{"formula": "Ag₂Ni₇", "sg": "Cmcm", "xc": "ML-r²SCAN", "plasma energy [eV]": 5.30}
{"formula": "BaSbTePdAu", "sg": "P-4", "xc": "ML-r²SCAN", "plasma energy [eV]": 3.07}
{"formula": "ThSc₁₅Pa₂N₁₂O₉", "sg": "I4/m", "xc": "ML-r²SCAN", "plasma energy [eV]": 3.36}
{"formula": "AuSi₂As₄", "sg": "I-42m", "xc": "ML-r²SCAN", "plasma energy [eV]": 3.32}
{"formula": "CaCu₄Ag₂Au₈", "sg": "Cm", "xc": "ML-r²SCAN", "plasma energy [eV]": 5.53}
{"formula": "Rh₃Pt₃CuZn₂", "sg": "P-62m", "xc": "ML-r²SCAN", "plasma energy [eV]": 3.96}
{"formula": "Co₂MnGa", "sg": "P4/mmm", "xc": "ML-r²SCAN", "plasma energy [eV]": 3.36}
{"formula": "V₆NiRh₅", "sg": "I4/mmm", "xc": "ML-r²SCAN", "plasma energy [eV]": 4.14}
{"formula": "Th₃As₄", "sg": "Pnma", "xc": "ML-r²SCAN+rVV10", "plasma energy [eV]": 0.68}
{"formula": "Mg₂Zr₅Ta₂Pd₉Ru₂", "sg": "Immm", "xc": "ML-r²SCAN", "plasma energy [eV]": 3.47}
{"formula": "VIr₅", "sg": "P6₃22", "xc": "ML-r²SCAN", "plasma energy [eV]": 4.86}
{"formula": "Y₃In₂Pt", "sg": "P-3m1", "xc": "ML-r²SCAN", "plasma energy [eV]": 3.67}
{"formula": "Pt₄Ga₃Ge₅", "sg": "P-43m", "xc": "ML-r²SCAN", "plasma energy [eV]": 5.14}
{"formula": "Sr2LaNiSnBi3", "sg": "Cmc21", "xc": "ML-r²SCAN", "plasma energy [eV]": 1.06}
{"formula": "V₃Cr₄GeB₈", "sg": "Immm", "xc": "ML-r²SCAN", "plasma energy [eV]": 2.50}
{"formula": "La₃Ge₂SbAu₉", "sg": "Cm", "xc": "ML-r²SCAN", "plasma energy [eV]": 2.99}
{"formula": "Hf₄SnSb", "sg": "I422", "xc": "ML-r²SCAN", "plasma energy [eV]": 3.31}
{"formula": "Y₂₂Al₂Ni₃Ag₃", "sg": "P4₁22", "xc": "ML-r²SCAN", "plasma energy [eV]": 1.22}
{"formula": "Zr₃Al₂Ni₆Sb₄", "sg": "Cmc2₁", "xc": "ML-r²SCAN", "plasma energy [eV]": 1.77}
{"formula": "Li2La2YbAl", "sg": "Fm-3m", "xc": "ML-r²SCAN", "plasma energy [eV]": 1.88}
{"formula": "Sc₃Rh₂Sn₇", "sg": "Cmmm", "xc": "ML-r²SCAN", "plasma energy [eV]": 3.59}
{"formula": "Sc2Mo5Cr", "sg": "Pma2", "xc": "ML-r²SCAN", "plasma energy [eV]": 3.34}
{"formula": "BaRh2AlSe4", "sg": "I222", "xc": "ML-r²SCAN", "plasma energy [eV]": 1.72}
{"formula": "MnIr₅Al₄", "sg": "P4/mmm", "xc": "ML-r²SCAN", "plasma energy [eV]": 4.12}